Surrogate-model predictions

formula, case, functional, binding energy of the pair in charge state +1 [eV]
monoclinic HfO2, nearest-neighbor pair of a Be_i interstitial and Al in place of one Hf atom, ML-HSE06, 1.47